The numbers that follow are not calculations or measurements: all are machine-learned estimates of what the specified method would give. Some random noise has been added.

For reference, the ML-predicted HSE06 pair dissociation energy (energy needed to split the neutral pair into isolated neutral defects) for an interstitial Sc atom in the first coordination shell of a single O atom replacing Ge in SiGe is 2.7 eV.
Question: For the nearest-neighbour configuration of As substituting for O and the F_O substitutional defect in rock-salt MgO, what is the binding energy (cost of moving the two defects far apart, all species neutral) in ML-predicted HSE06? Answer: 5.0 eV.
The ML-predicted HSE06 prediction for the neutral-pair binding energy of one Cr atom in place of a host Ge atom adjacent to C on the O sublattice in GeO2 (P42/mnm) is 0.7 eV.
For the relaxed separation work (lower of the values for leaving the impurity on the film or on the substrate) for an overlayer of TiN(001) on sinoite-type Si2N2O(110) with an amount of Mn equivalent to 0.54 ML at the buried interface (remark: this method failed its lab check), the ML-predicted r2SCAN+rVV10 value is about 3.3 J/m2.
Using ML-predicted r2SCAN, we find that the interface segregation energy for the amorphous Al0.6Nd0.4O1.5/Si(001) heterointerface hosting the Cl_i defect (remark: an idealized interface; a learned potential made the glass) is -3.0 eV.
The ML-predicted r2SCAN prediction for the work of separation (relaxed separated slabs minus the joined interface, per unit area, with the impurity on its preferred side) of the Al(111)/V-ended aluminium diboride-type VB2(0001) interface with Ti at a dose of 9.7e14 cm^-2 (remark: not checked against measurements) is 4.2 J/m².
ML-predicted r2SCAN+rVV10 puts the interfacial work of separation (both surfaces relaxed, impurity retained by the one that binds it more strongly) for cubic perovskite-type KMgF3(110) covered first with Mn impurities at 9.8e14 cm⁻² and then with Sb(0001) (remark: this method failed a lab check: a work of adhesion's change between two substrates) at 0.33 J/m2.
Applied to the first-neighbour pair formed by Ti at an interstitial site and a substitutional Cd atom in Si (Fd-3m), ML-predicted HSE06 gives the complex binding energy (sum of the two neutral formation energies minus that of the neutral pair) as 1.99 eV.
Property: total binding energy (neutral cluster relative to all its separate neutral parts, positive if bound); system: the vacancy-centred B4V cluster in germanium; ML-predicted HSE06 value: about 0.2 eV.
The table lists the ML-predicted HSE06 pairing energy (isolated neutral defects minus neutral pair, positive if bound) for an empty Hf lattice site paired with the As-on-Zr substitution at nearest-neighbour distance in Hf0.5Zr0.5O2 in hafnia's polar orthorhombic form, with Hf and Zr in alternate (001) planes as 4.18 eV.
For the W_i defect in the interfacial region of Pt3Sn (relaxed from COD 1523555)/Ge(001) (remark: an idealized interface), the segregation energy per dopant atom at the ML-predicted r2SCAN level of theory is -2.8 eV.
Based on ML-predicted r2SCAN, the segregation energy for N on the Si sublattice at the boundary between Si(001) and a film of RhSi (FeSi type) (remark: an idealized interface) is estimated at -1.68 eV.
